# Properties predicted by machine learning for real and hypothetical materials (not simulated directly)

ML-r2SCAN+rVV10 gives RhTe6Cl3 (space group R-3c) an average LTC at 300 K excluding isotope scattering, from r2SCAN Boltzmann transport calculations of 1.36 W/m·K. ML-HSE predicts that Fe incorporated on the Mo sublattice in MoS2 (space group P63/mmc) (remark: further charges may be stable) has a (0/-) defect level above the top of the valence band of 0.53 eV. ML-r2SCAN+rVV10 with HSE06 band edges predicts that monolayer BiOCl on Au(100) (remark: this method failed a lab check) has an n-SBH of 0.00 eV. ML-r²SCAN gives LaMgFe3Ir3 (space group P63/mmc) an average linear thermal expansion coefficient at 300 K of 9.0 10⁻⁶/K. ML-r²SCAN gives Hf2AlV4SiO11 (space group P63mc) a shear elastic modulus of 89 GPa. ML-r²SCAN predicts that PuReB4 (space group Pbam) has a bulk modulus B of 238 GPa. ML-DD-r2SCANH with spin-orbit coupling gives Mn2CdGeSe4 (space group Pmn21) a predicted band gap of 1.96 eV. ML-r²SCAN gives TiPt3(010) surface (space group Cmcm) a workfunction of 5.04 eV. ML-r2SCAN+rVV10 predicts that Ca2GaGeN (space group P21/m) has an average LTC at 300 K excluding isotope scattering, from r2SCAN Boltzmann transport calculations of 4.2 W/m·K. ML-r²SCAN predicts that FrNH2 (space group P21/m) has an average linear thermal expansion coefficient at 300 K of 31.6 10⁻⁶/K. ML-r²SCAN predicts that Cu2ZnSiSe2S2 (space group Pc) has a bulk modulus B of 78 GPa. ML-r2SCAN with hybrid band edges predicts that the amorphous Nb0.6B0.4O2.1–MoS2 monolayer interface (remark: a learned potential made the glass; this method failed a lab check) has an electron tunneling barrier of 0.62 eV. ML-r²SCAN gives ScInSn (space group Cmcm) an electrical resistivity at 300 K of 21.9 micro-ohm cm. ML-r2SCAN+rVV10 on a learned potential's paths gives As migration by the interstitial mechanism in AgSn3As4 (space group Pm-3m) (path: the easiest) a barrier height for migration of 0.37 eV. ML-r2SCAN+rVV10 predicts that CuAlS2(101) on top of PbSe(100) (remark: this method failed a lab check) has a work of separation of 0.49 J/m^2. ML-r2SCAN with HSE06 band edges gives NiBi2/Ga2AsP(110) (remark: this method failed a lab check) an n-SBH of 1.13 eV. ML-r²SCAN gives NiTi2Ga2 (space group Ibam) a predicted band gap of 0.00 eV. ML-HSE predicts that Pm incorporated on the Hf sublattice in Hf3GeO8 (space group P-43m) (remark: further charges may be stable; 4f levels left out) has a (0/-) defect level above the top of the valence band of 0.60 eV. ML-r2SCAN+rVV10 predicts that a-(Al2O3)0.705(TiO2)0.214(Y2O3)0.08 (remark: a learned potential made the glass) has a formation energy relative to the pure elements of -3.31 eV/atom. ML-r2SCAN+rVV10 with HSE06 band edges predicts that N incorporated on the Se sublattice in ordered Cd0.5Zn0.5Se (space group Pmn21) (remark: further charges may be stable) has a (0/-) defect level above the top of the valence band of 0.06 eV. ML-RPBE predicts that NiRhAl2(110) surface (space group Fm-3m) has a RPBE adsorption energy of O of -0.43 eV. ML-r2SCAN+rVV10 with HSE06 band edges gives AuZn(110)/LuTaO4(010) (remark: this method failed a lab check) an n-SBH of 1.06 eV. ML-r²SCAN gives ScTaCrB5 (space group R3m) a predicted band gap of 0.00 eV. ML-HSE predicts that amorphous Mg53Si47 oxynitride with 36% N (remark: a learned potential made the glass) has a predicted band gap (tail states included) of 4.02 eV.